ML estimates for known or invented materials (not calculations).

| compound | symmetry | system | theory | result |
|---|---|---|---|---|
| KNaTa2O6 | Fm-3m | (110) surface plane | ML-r2SCAN | ionization potential 6.58 eV |
| monolayer WS2 on Ni(100) | - | - | ML-r²SCAN+rVV10 | unrelaxed work of separation 1.52 J/m² |